| Formula | Method | Remark | Result |
|---|---|---|---|
| Ge0.49Y0.26La0.25OxNy glass (N/(N+O) = 0.12) | ML-r²SCAN | a learned potential made the glass | estimated Eg including tail states 3.38 eV |
| amorphous As49Ga15S15Te21 | ML-HSE | a learned potential made the glass | estimated band gap Eg excluding band-tail states 1.64 eV |
| Ga0.58Sc0.35Y0.07O1.5 glass | ML-HSE | a learned potential made the glass | estimated Eg including tail states 4.59 eV |
| Al0.55Si0.29Ta0.11Ti0.05O1.78 glass | ML-HSE | a learned potential made the glass | estimated Eg including tail states 4.71 eV |